This document contains no calculations or measurements, only machine-learned estimates of what each named method would give. Some random noise has been added.

ML-predicted DFT (r2SCAN) energy of segregation (dopant at the optimal interface site minus dopant in the semiconductor) for the Ti3Sb/Si(100) heterointerface hosting a single Ti interstitial (remark: an idealized interface): -2.0 eV.
The short answer is that the ML-predicted DFT (r2SCAN) separation energy per unit area (after relaxation, impurity kept on the side that minimizes the energy) for Pd(111) deposited over 1.3e15 atoms/cm² of C on polar orthorhombic hafnia-type ZrO2(210) (remark: not checked against measurements) is 0.5 J m-2.
According to ML-predicted DFT (r2SCAN), the minimum segregation energy (interface minus semiconductor interior, at the most favourable site) for a substitutional As atom at the interface of VGe2 on Ge(110) (remark: an idealized interface) equals -1.7 eV.
Modelling an interface holding H at a dose of 4.0e14 cm^-2 between Nb(110) and TiAl-terminated Ti3AlN(111) (remark: this method has passed no lab check, and failed one on pairs that react) with ML-predicted r2SCAN+rVV10, one finds that the separation energy per unit area (after relaxation, impurity kept on the side that minimizes the energy) is about 4.3 J m-2.
